Formula, Space group, Method, Bare conduction-electron plasma energy Ep [eV]
Ni₅RhZr₂, Pbam, ML-r²SCAN, 3.18
Au₄Ge₅In₃La₅Zn₆, Pm, ML-r²SCAN, 2.66
Sr9Ca3HfZn3Au9, Pm-3m, ML-r²SCAN, 2.91
AlPd₈Sb₂, C2/m, ML-r²SCAN, 4.52
C₃HoSb₃Ti₅W, Cm, ML-r²SCAN, 2.80
Hf2Pd3W4, C2/m, ML-r²SCAN, 3.81
La₂Ni₂Si₃, C2/m, ML-r²SCAN, 3.32
Al₃EuIr, Imma, ML-r²SCAN, 2.02
Ga₃Pd₅, Cmmm, ML-r²SCAN, 4.89
InMn₄Os, F4̄3m, ML-r²SCAN, 2.20
AgCa₂Nd, Fm3̄m, ML-r²SCAN, 2.40
Mn₅Rh₆Zn, Cmmm, ML-r²SCAN, 3.83
CaNi₂Pd₅, Immm, ML-r²SCAN, 4.02
AlFe₂Hf₂, Cmmm, ML-r²SCAN, 4.04
ordered Ba₀.₅Ca₀.₅Ag₃, Pmm2, ML-r²SCAN, 4.49
Al₂SbTe, P4/mmm, ML-r²SCAN+rVV10, 6.20
Mg5Sc2Ti4Pd5, R-3m, ML-r²SCAN, 2.17
EuSc3Si4Bi5, P21/m, ML-r²SCAN+rVV10, 2.69
Ba2La4Cu2AgTeSe10, Cmmm, ML-r²SCAN+rVV10, 1.63
YSrPd3, Cmcm, ML-r²SCAN, 3.56
Zr2Co12As7Se, P3m1, ML-r²SCAN, 1.53
PdPt₉Ta₂, P4/mmm, ML-r²SCAN, 3.30
Ag₂NbO₃, C2/m, ML-r²SCAN, 2.78
Fe₁₆Pt₃RuV₂₀, I4/mmm, ML-r²SCAN, 3.58